| formula | symmetry | case | functional | result |
|---|---|---|---|---|
| trirutile Cr₂TeO₆ | - | (110)-oriented surface | ML-r2SCAN | ionization potential 6.51 eV |
| CaHf₁₄Zr₇Ti₂PdRh₇ | P4/mmm | - | ML-r2SCAN | plasma energy 2.82 eV |